# Values estimated by a neural network (not simulated directly)

ML-r2SCAN with HSE06 band edges run on F-terminated diamond(100) contacted by BePd (remark: this method failed a lab check) finished: electron barrier = 1.15 eV
ML-r2SCAN with HSE06 band edges run on CdZnTe2(110) contacted by AuIn2 (remark: this method failed a lab check) finished: electron barrier = 0.65 eV
ML-r2SCAN with HSE06 band edges run on YCu2 on β-Ga2O3(100) (remark: this method failed a lab check) finished: electron barrier = 0.08 eV
ML-r2SCAN with HSE06 band edges run on TiFe on SiGe(110) (remark: this method failed a lab check) finished: electron barrier = 0.53 eV
ML-r2SCAN with HSE06 band edges run on NbRh on InAlAs2(001) (remark: this method failed a lab check) finished: electron barrier = 0.56 eV
ML-r2SCAN with HSE06 band edges run on AlGaN2(0001) contacted by ScIr (remark: this method failed a lab check) finished: electron barrier = 1.30 eV
ML-r2SCAN with HSE06 band edges run on BAs(110) contacted by V3Pd (remark: this method failed a lab check) finished: electron barrier = 1.31 eV
ML-r2SCAN with HSE06 band edges run on 6H-SiC(0001) contacted by PtIn2 (remark: this method failed a lab check) finished: electron barrier = 1.30 eV
ML-r2SCAN with HSE06 band edges run on 6H-SiC(000-1) contacted by TiH2 (remark: this method failed a lab check) finished: electron barrier = 0.39 eV
ML-r2SCAN with HSE06 band edges run on Si(100) contacted by ReB2 (remark: this method failed a lab check) finished: electron barrier = 0.48 eV
ML-r2SCAN with HSE06 band edges run on VNi2 on SiGe(110) (remark: this method failed a lab check) finished: electron barrier = 0.68 eV
ML-r2SCAN with HSE06 band edges run on Nb5Si3 on β-Ga2O3(-201) (remark: this method failed a lab check) finished: electron barrier = 0.00 eV
ML-r2SCAN with HSE06 band edges run on H-terminated diamond(100) contacted by V3Si (remark: this method failed a lab check) finished: electron barrier = 4.87 eV
ML-r2SCAN with HSE06 band edges run on CdSe(0001) contacted by YRh (remark: this method failed a lab check) finished: electron barrier = -0.54 eV
ML-r2SCAN with HSE06 band edges run on 4H-SiC(000-1) contacted by PdGe (remark: this method failed a lab check) finished: electron barrier = 1.34 eV
ML-r2SCAN with HSE06 band edges run on Rh2P on 4H-SiC(0001) (remark: this method failed a lab check) finished: electron barrier = 1.34 eV
ML-r2SCAN with HSE06 band edges run on AlGaN2(000-1) contacted by Ti2Pd3 (remark: this method failed a lab check) finished: electron barrier = 1.73 eV
ML-r2SCAN with HSE06 band edges run on Si(100) contacted by PdTe (remark: this method failed a lab check) finished: electron barrier = 0.62 eV
ML-r2SCAN with HSE06 band edges run on CdSe(000-1) contacted by CuSe2 (remark: this method failed a lab check) finished: electron barrier = 0.68 eV
ML-r2SCAN with HSE06 band edges run on AlN(0001) contacted by ScCo (remark: this method failed a lab check) finished: electron barrier = 2.58 eV
ML-r2SCAN with HSE06 band edges run on SiGe(110) contacted by Sm (remark: this method failed a lab check; 4f levels left out) finished: electron barrier = 0.63 eV
ML-r2SCAN with HSE06 band edges run on H-terminated diamond(111) contacted by ScRh3 (remark: this method failed a lab check) finished: electron barrier = 4.22 eV
ML-r2SCAN with HSE06 band edges run on diamond(110) contacted by Ir2Si (remark: this method failed a lab check) finished: electron barrier = 4.48 eV
ML-r2SCAN with HSE06 band edges run on 3C-SiC(100) contacted by V3B2 (remark: this method failed a lab check) finished: electron barrier = 0.38 eV
ML-r2SCAN with HSE06 band edges run on 6H-SiC(0001) contacted by VGe2 (remark: this method failed a lab check) finished: electron barrier = 1.14 eV
ML-r2SCAN with HSE06 band edges run on diamond(110) contacted by Ti3Pt (remark: this method failed a lab check) finished: electron barrier = 4.25 eV
ML-r2SCAN with HSE06 band edges run on TiZn3 on GaN(0001) (remark: this method failed a lab check) finished: electron barrier = 0.38 eV
ML-r2SCAN with HSE06 band edges run on ZnO(000-1) contacted by ErAu (remark: this method failed a lab check; 4f levels left out) finished: electron barrier = -0.15 eV
ML-r2SCAN with HSE06 band edges run on Si(111) contacted by HfZn2, with F segregated at the interface (remark: this method failed a lab check) finished: electron barrier = 0.36 eV
ML-r2SCAN with HSE06 band edges run on GaAs(100) contacted by PdZn (remark: this method failed a lab check) finished: electron barrier = 0.67 eV
ML-r2SCAN with HSE06 band edges run on AlN(000-1) contacted by WP2 (remark: this method failed a lab check) finished: electron barrier = 2.39 eV
ML-r2SCAN with HSE06 band edges run on HfSn on AlGaN2(0001) (remark: this method failed a lab check) finished: electron barrier = 1.31 eV